This thesis concerns cubic Ca7Ag44As23 (Fm-3m), which has an ML-estimated lattice constant of 10.46 Å.
This thesis concerns Fe9S8, which has an ML-estimated room-temperature resistivity of 198 μΩ cm.
This thesis concerns BaCsF3 [Pm-3m], which has an ML-estimated elastic constant C12 of 28 gigapascals.
This thesis concerns Dy3CuGaS7, which has an ML-estimated atomic volume of 21 Å³.
This thesis concerns Fe0.88Yb0.12LaO3, which has an ML-estimated coefficient of linear thermal expansion of 4.9 10⁻⁶/K.
This thesis concerns rhombohedral K3Sc(OH)6 (R-3c), which has an ML-estimated lattice constant of 8.61 Å.
This thesis concerns tetragonal Co1.91Mn0.09B (space group I4/mcm), which has an ML-estimated Vickers hardness H_V of 11.4 gigapascals.
This thesis concerns Al1.18Ga0.82HgO4, which has an ML-estimated band-gap energy of 3.32 eV.